At ambient conditions the ML-estimated volume per atom of the niobium selenide Nb₇Se₁₂ is 20.9 Å^3.
At ambient conditions the ML-estimated volume per atom of Na11Li3Pb3I2O18 is 12.28 Å^3.
At ambient conditions the ML-estimated volume per atom of the lead aluminum oxide PbAl₂O₅ is 11.25 Å^3.